Machine-learning estimates for known or invented materials (not first-principles results).

SrSnB2O6 (0001) (R-3), from the bulk band edges by ML-DFT-r2SCAN => E_vac − E_VBM 4.53 eV
Li4CrReO6 (C2), (001) surface, from the bulk band edges by ML-DFT-HSE06 => E_vac − E_VBM 2.99 eV
FeGa2O4 (iron gallium oxide) (Imma), (112) face, from the bulk band edges by ML-r²SCAN+rVV10 => E_vac − E_VBM 4.67 eV
Ba2La2O5 (barium lanthanum oxide) (P-3m1), (0001) face, from the bulk band edges by ML-DFT-HSE06 => E_vac − E_VBM 5.64 eV
Cu3V2O8 (P-1), (001) surface, from the bulk band edges by ML-DFT-r2SCAN => E_vac − E_VBM 6.77 eV
LaMnN2 (lanthanum manganese nitride) (Pmmn), (021) face, from the bulk band edges by ML-DFT-r2SCAN => E_vac − E_VBM 3.42 eV
Nd4TiGa2O11 (neodymium titanium gallium oxide) (P-1), (-211) face, from the bulk band edges by ML-DFT-r2SCAN (remark: 4f levels left out) => E_vac − E_VBM 6.63 eV
Sb2Te18OsPb14 (Pmc21), (010) surface, from the bulk band edges by ML-DFT-HSE06 => E_vac − E_VBM 4.62 eV